Values estimated by a neural network for known or invented materials (not calculations)

Calculations on the (102) surface of Ti3MnV2In6O3 (P4/mmm) with an ML model of the study of adsorption in HSE06+D4 (starting from r2SCAN's structures) yield an adsorption energy E_ads of CO calculated using HSE06 with the D4 dispersion correction of -1.8 eV.
With ML-RPBE, we obtain for the Y6Pd3W2N2(010) surface (No. 71) an adsorption energy of atomic hydrogen at the GGA-RPBE level of -0.7 eV.
With ML-r2SCAN, we obtain for the Ca13AlGa11(100) surface (No. 36) a ΔE_N2* (r2SCAN) of -1.5 eV.
Calculations on the NaSb3B(0001) surface (No. 191) with ML-RPBE yield an adsorption energy of atomic sulfur at the GGA-RPBE level of 0.0 eV.